Machine-learning estimates, not calculations

[ML-predicted r2SCAN] tetragonal zirconium oxide (ZrO2) [P4_2/nmc], v_Zr-mediated Mn_Zr diffusion, tetragonal, 1- charge state: migration barrier = 3.21 eV
[ML-HSE06] monoclinic HfO2 [P21/c], Ca on Hf's site next to interstitial vanadium (V, which isn't a vacancy) (remark: shallow levels aren't counted): (+1/0) defect level above the top of the valence band = 3 eV
[surrogate HSE06] Al2O3 [C2/m], Sb migration by the interstitial mechanism, θ-phase, charge +3: migration barrier = 1.47 eV
[estimated HSE06] cubic germanium (Ge) [Fd-3m], copper interstitial migration, diamond-cubic, 2+ charge state: migration barrier = 0.24 eV
[ML-predicted HSE06] bixbyite In2O3 [Ia-3], Li on In's site next to Ti on In's site: Eb (Li_In^-1 + Ti_In^+1 → (Li_In–Ti_In)^0, positive means attraction) = 0.69 eV
[ML-HSE06] wurtzite zinc monoxide [P6_3mc], complex formed by a silicon atom occupying an oxygen lattice site and an yttrium atom occupying a zinc lattice site: Eb (EF at the VBM, positive means attraction) = -1.21 eV
[estimated HSE06] wurtzite GaN [P63mc], P on N's site next to interstitial C (remark: shallow levels aren't counted): (+4/+3) defect level above the top of the valence band = 0.08 eV
[ML-predicted HSE06] 4H-carborundum [P6_3mc], complex formed by a gallium atom occupying a carbon lattice site and beryllium in an interstitial position (remark: shallow levels aren't counted): (+2/+1) defect level above the top of the valence band = 0.17 eV
[ML-predicted HSE06] wurtzite aluminium nitride, complex formed by a titanium atom occupying an aluminum lattice site and nickel in an interstitial position: Eb (Ti_Al^+1 + Ni_i^0 → (Ti_Al–Ni_i)^+1, positive means attraction) = 0.41 eV
[ML-predicted HSE06] monoclinic ordered Hf0.5Zr0.5O2 [Pc], complex formed by a carbon atom occupying an oxygen lattice site and a tungsten atom occupying a zirconium lattice site, atomically ordered alloy: Eb (C_O^-2 + W_Zr^+1 → (C_O–W_Zr)^-1, positive means attraction) = 1.94 eV
[ML-predicted HSE06] cassiterite (tin(IV) oxide), complex formed by a calcium atom occupying a tin lattice site and a phosphorus atom occupying an oxygen lattice site (remark: shallow levels aren't counted): (+4/+3) defect level below the bottom of the conduction band = 1.64 eV
[surrogate HSE06] beta-gallia [C2/m], complex formed by a molybdenum atom occupying a gallium lattice site and a nitrogen atom occupying an oxygen lattice site (remark: shallow levels aren't counted): (+1/0) defect level above the top of the valence band = 2.61 eV
[ML-predicted HSE06] rutile titanium(IV) oxide, complex formed by a niobium atom occupying a titanium lattice site and a tungsten atom occupying a titanium lattice site (remark: shallow levels aren't counted): (+1/0) defect level above the top of the valence band = 3.21 eV
[surrogate HSE06] diamond cubic Si [Fd-3m], Re on Si's site next to Sn on Si's site: Eb (Re_Si^+2 + Sn_Si^0 → (Re_Si–Sn_Si)^+2, positive means attraction) = 0.24 eV
[estimated HSE06] h-BN [P63/mmc], interstitial C next to interstitial Li: Eb (C_i^0 + Li_i^+1 → (C_i–Li_i)^+1, positive means attraction) = 1 eV
[ML-HSE06] zinc-blende gallium monophosphide, complex formed by a selenium atom occupying a phosphorus lattice site and a titanium atom occupying a gallium lattice site (remark: shallow levels aren't counted): (+1/0) defect level above the top of the valence band = 1.31 eV
[surrogate r2SCAN] trigonal silicon(IV) oxide (SiO2) [P3_221], nitrogen interstitial migration, α-quartz, 3+ charge state: migration barrier = 1.44 eV
[estimated HSE06] rock-salt magnesium monoxide, complex formed by a hafnium atom occupying a magnesium lattice site and a nitrogen atom occupying an oxygen lattice site: Eb (neutral defects, positive means attraction) = 4.47 eV
[surrogate HSE06] cubic zinc monoselenide, complex formed by a tin atom occupying a zinc lattice site and a strontium atom occupying a zinc lattice site (remark: shallow levels aren't counted): (+2/0) defect level above the top of the valence band = 1.61 eV
[ML-estimated HSE06] zinc-blende GaAs [F-43m], Al on Ga's site next to S on As's site: Eb (Al_Ga^0 + S_As^+1 → (Al_Ga–S_As)^+1, positive means attraction) = 0.07 eV
[ML-estimated r2SCAN] hexagonal beryllium monoxide (BeO) [P6_3mc], phosphorus interstitial migration, wurtzite, 1- charge state: migration barrier = 1.59 eV
[ML-predicted HSE06] 2H-molybdenum(IV) sulfide [P6_3/mmc], complex formed by a niobium atom occupying a molybdenum lattice site and chlorine in an interstitial position (remark: shallow levels aren't counted): (0/-1) defect level below the bottom of the conduction band = 0.16 eV
[ML-predicted HSE06] zinc-blende ZnS [F-43m], complex formed by an iron atom occupying a zinc lattice site and a molybdenum atom occupying a zinc lattice site: Eb (Fe_Zn^0 + Mo_Zn^0 → (Fe_Zn–Mo_Zn)^0, positive means attraction) = 0.23 eV
[estimated r2SCAN] cubic calcium difluoride (CaF2) [Fm-3m], lanthanum interstitial migration, fluorite-type, 3+ charge state: migration barrier = 2.24 eV
[estimated HSE06] tungstenite (tungsten(IV) sulfide) [P6_3/mmc], complex formed by a selenium atom occupying a sulfur lattice site and an yttrium atom occupying a tungsten lattice site (remark: shallow levels aren't counted): (-1/-2) defect level above the top of the valence band = 0.74 eV
[ML-estimated HSE06] zinc-blende Si0.5Ge0.5, complex formed by a carbon atom occupying a silicon lattice site and a gallium atom occupying a silicon lattice site, atomically ordered alloy: Eb (EF at midgap, positive means attraction) = 0.09 eV
[estimated HSE06] ZB indium monophosphide, complex formed by a barium atom occupying an indium lattice site and a fluorine atom occupying a phosphorus lattice site: Eb (Ba_In^-1 + F_P^+2 → (Ba_In–F_P)^+1, positive means attraction) = 1.79 eV
[estimated HSE06] zinc-blende GaSb [F-43m], Cl on Sb's site next to Se on Sb's site: Eb (Cl_Sb^+1 + Se_Sb^+1 → (Cl_Sb–Se_Sb)^+2, positive means attraction) = 0.06 eV
[ML-predicted HSE06] zircon (ZrSiO4), complex formed by a barium atom occupying a silicon lattice site and a carbon atom occupying an oxygen lattice site: Eb (Ba_Si^0 + C_O^+4 → (Ba_Si–C_O)^+4, positive means attraction) = 5.91 eV
[ML-estimated HSE06] zircon-type hafnium(IV) silicate, complex formed by a hafnium antisite on the silicon site and potassium in an interstitial position: Eb (Hf_Si^+1 + K_i^+1 → (Hf_Si–K_i)^+2, positive means attraction) = 0.13 eV
[ML-predicted r2SCAN] cubic yttrium aluminium garnet (Y3Al5O12) [Ia-3d], v_O-mediated N_O diffusion, garnet, 3+ charge state: migration barrier = 1.33 eV